ML-HSE gives the monoclinic HfNb2O6 (001) surface (C2/m, #12) (from the bulk band edges) an ionization potential (IP) of 4.7 eV.